crystal & space group & functional & hole effective mass including the polaron correction [m_e] \\
\hline
AsRb & P2$_1$/c, monoclinic & ML-DFT-r2SCAN & 2.67 \\
ordered AgSe$_{0.5}$Te$_{0.5}$S & Imm2, orthorhombic & ML-r2SCAN+rVV10 and r2SCAN & 0.82 \\
Bi3(SO6)(BO3) & P63 & ML-DFT-r2SCAN & 3.58 \\
Ba2SiS2Se2 & P21/m & ML-r2SCAN+rVV10 and r2SCAN & 2.52 \\
As$_3$Ca$_3$MgP & Pbcn, orthorhombic & ML-DFT-r2SCAN & 0.52 \\
As$_3$B$_2$Ga$_5$S$_6$ & Pmm2, orthorhombic & ML-DFT-r2SCAN & 1.00 \\
ordered CdGeAs$_{1.5}$P$_{0.5}$ & C2, monoclinic & ML-DFT-r2SCAN & 0.144 \\
Na3Mg3GaP4 & P63mc & ML-DFT-r2SCAN & 0.94 \\
ordered Ba$_{0.5}$Sr$_{0.5}$CuS$_2$ & I222, orthorhombic & ML-DFT-r2SCAN & 1.22 \\
Mg$_2$N$_4$WZn & Pmn2$_1$, orthorhombic & ML-DFT-r2SCAN & 3.01 \\
cadmium titanate & R-3, rhombohedral & ML-DFT-r2SCAN & 4.5 \\
N$_4$Na$_6$W & P4$_2$/nmc, tetragonal & ML-DFT-r2SCAN & 9.4 \\